Approximate values: calculated results with some random noise added.

The table lists the approximate PBE0 transition level above valence band (+1/0) for N at an interstitial site (N_{i}) in monoclinic HfO2 (#14) (remark: N_i can rearrange into a lower defect) as about 2.7 eV.
As for Ge on Si's site next to interstitial O in α-quartz SiO2 (P3221), the transition level above valence band (0/-1) with approximate r2SCAN meta-GGA comes out at about 2.9 eV.
In the case of the Si–Mg complex (Si_{Hf}–Mg_{Hf}) in m-HfO2 (remark: some electrons of Mg_Hf–Si_Hf(-3) may be the host's own; some electrons of Mg_Hf–Si_Hf(-4) may be the host's own; Mg_Hf–Si_Hf(-4) may not be converged), the transition level above valence band (-3/-4) from approximate PBE0 is about 6.09 eV.
The transition level above valence band (0/-2) for the H–Ti complex (H_{i}–Ti_{Hf}) in ferroelectric orthorhombic HfO2, according to approximate r2SCAN meta-GGA, is about 3.1 eV.
Q: What is the approximate HSE06 hybrid DFT transition level above valence band (+5/+3) for N on O's site next to Ti on In's site in bixbyite In2O3 (Ia-3) (remark: N_O–Ti_In(+5) may not be converged)? A: 0.60 eV.
Approximate r2SCAN meta-GGA transition level above valence band (-2/-3) for the Ge–Ca complex (Ge_{Al}–Ca_{Al}) in α-Al2O3 (#167) (remark: some electrons of Ca_Al–Ge_Al(-3) may be the host's own): 7.92 eV.
If approximate HSE06 hybrid DFT is used for the vacancy–O complex (v_{Al}–O_{N}) in AlN, the resulting transition level above valence band (+1/0) is about 1.3 eV.
For the transition level above valence band (+1/0) for La on Zr's site next to Y on Hf's site in HfZrO4 (Pc, an ordered alloy) (remark: the host may rearrange around La_Zr–Y_Hf(+1)), the approximate r2SCAN meta-GGA value is -0.03 eV.
In the case of the Mg–C complex (Mg_{Zr}–C_{O}) in monoclinic ZrO2, the transition level above valence band (+4/+2) from approximate HSE06 hybrid DFT is about 2.65 eV.
Question: For the H–Ga complex (H_{i}–Ga_{Zn}) in ZnO (remark: at or just beyond a band edge in HSE06), what is the transition level above valence band (+2/0) in approximate HSE06 hybrid DFT? Answer: about 2.17 eV.
With approximate r2SCAN meta-GGA, the transition level above valence band (+1/0) for the N–Mn complex (N_{i}–Mn_{Ga}) in GaN is about 0.7 eV.
